Surrogate-model predictions

ML-predicted r2SCAN+rVV10 run on Pb₃O₄(100) on top of ScAlN₂(110) [wurtzite (10-10)] finished: work of separation per unit area = 1.73 J m⁻²
ML-predicted r2SCAN+rVV10 run on Pb(100) on top of Na₃P(0001) (remark: this method failed a lab check: work of separation) finished: work of separation per unit area = 0.63 J m⁻²
ML-predicted r2SCAN+rVV10 run on Mo(110) on TiSi(001) (remark: this method has passed no lab check, and failed one on pairs that react) finished: interface separation energy = 3.87 J m⁻²
ML-predicted r2SCAN+rVV10 run on Mo(110) on corundum-type Al₂O₃(112̄0) (remark: this method failed a lab check: a work of adhesion's change between two substrates) finished: interface separation energy = 2.11 J m⁻²
ML-predicted r2SCAN+rVV10 run on Li(110) on top of W₂C(010) finished: work of separation per unit area = 2.95 J m⁻²
ML-predicted r2SCAN+rVV10 run on Ni(111) on Ni₂Si(101) (remark: this method has passed no lab check, and failed one on pairs that react) finished: interface separation energy = 4.28 J m⁻²
ML-predicted r2SCAN+rVV10 run on P63/mmc TaS2(0001) on I4/mmm Sr3Ti2O7(001) (remark: this method failed a lab check: work of separation) finished: work of separation per unit area = 0.61 J m⁻²
ML-predicted r2SCAN+rVV10 run on Co₂MnGa(111) on top of TiAl₃(001) finished: work of separation per unit area = 4.57 J m⁻²